## α-Cr, Sb in dilute solid solution
ML-DFT-r2SCAN results
enthalpy of dissolution of the solute from its elemental form: 1.21 eV

## Ir (Fm3̄m, No. 225), Ni in dilute solid solution
ML-DFT-r2SCAN results
enthalpy of dissolution of the solute from its elemental form: 0.22 eV